According to ML-r2SCAN+U, La2ZnMnO6 (C2/m, No. 12) has an effective mass of holes of 1.47 m_e.
According to ML-r²SCAN, CaCd2TeO6 (P2_1/c, No. 14) has an effective mass of holes of 5.8 m_e.